# Neural-network predictions (not first-principles results)

When antisite B on the Sr sublattice in SrBS2 (C2/m, #12) is calculated with ML-DD-RSH-CAM (remark: further charges may be stable), the (+1/0) CTL above the VBM is 1.79 eV.
When a La dopant on a Ba site in Ba2ZnN2 (I4/mmm, #139) is calculated with ML-HSE06 (remark: further charges may be stable), the (+1/0) CTL above the VBM is 1.26 eV.